KNaTlSb (R3m) by ML-r²SCAN+rVV10 shifted to the HSE06 gap => n_∞ 3.33
Tl₂NaTiOF₅ (P-4m2) by ML-r²SCAN shifted to the HSE06 gap => n_∞ 1.82
In₂Ga₂Sn₂Bi₂S₅ (C2) by ML-r²SCAN+rVV10 shifted to the HSE06 gap => n_∞ 3.30
SrHgSe₂ (Pmc2₁) by ML-r²SCAN+rVV10 shifted to the HSE06 gap => n_∞ 2.69
InNiVF₆ (C2/c) by ML-r²SCAN+U shifted to the HSE06 gap => n_∞ 1.584
C₂H₅ClN₆PbS (P2₁/c) by ML-r²SCAN shifted to the HSE06 gap with spin–orbit coupling => n_∞ 1.96
ZnAs2 (C2221) by ML-r²SCAN shifted to the HSE06 gap => n_∞ 3.48
NiPdPt₂O₆ (Cmmm) by ML-r²SCAN+U shifted to the HSE06 gap => n_∞ 2.77
CdThTeO₆ (P-31c) by ML-r²SCAN shifted to the HSE06 gap => n_∞ 1.94
CsCdRhBr6 (P312) by ML-r²SCAN+rVV10 shifted to the HSE06 gap => n_∞ 1.91
Na₄MgTeO₆ (C2) by ML-r²SCAN shifted to the HSE06 gap => n_∞ 1.69
C₄H₉CaF₂N₃O₁₁ (P-1) by ML-r²SCAN+rVV10 shifted to the HSE06 gap => n_∞ 1.577
AgIn₅Se₈ (Pmma) by ML-r²SCAN+rVV10 shifted to the HSE06 gap => n_∞ 2.85
Cs₄ZnCdHgTe₇ (P2₁/c) by ML-r²SCAN shifted to the HSE06 gap with spin–orbit coupling => n_∞ 2.55
CeAs₅O₁₄ (P1) by ML-r²SCAN+U shifted to the HSE06 gap => n_∞ 1.74
Na2InAlSe4 (I-42m) by ML-r²SCAN shifted to the HSE06 gap => n_∞ 2.38